Formula & Space group & Case & Method & Remark & Result \\
\hline
SrMg3(CO3)4 & R32 & P on O's site & ML-r2SCAN with HSE06 band edges & further charges may be stable & E(0/-) - E_VBM 3.69 eV \\
NiPd2Zn & P6_3/mmc, #194 & (10-12) face & ML-DFT-r2SCAN & - & surface energy 1.54 J/m^2 \\
AuPtAg4Cu4La2 & P-3m1, #164 & neutral Cu vacancy, Cu-rich & ML-DFT-r2SCAN & - & E_form 0.47 eV \\
AgBiSe2 & P2/m, #10 & - & ML-r2SCANh & - & high-frequency dielectric constant 15.0 \\
Cs2LiCuF6 & P21/m & - & ML-DFT-HSE06 & - & predicted energy gap 3.31 eV \\
Mo3Ni8ZrO16 & Cmc2_1, #36 & - & ML-r2SCAN, quasi-harmonic to first order & - & r²SCAN orientation-averaged coefficient of linear thermal expansion at room temperature 6.7 ppm/°C \\
Co2AgS4 & Fd-3m, #227 & - & ML-DFT-r2SCAN & - & shear elastic modulus 29.1 GPa \\
Au2Mn3Ba & Cmmm, #65 & (021) face & ML-DFT-r2SCAN & - & work function 2.93 eV \\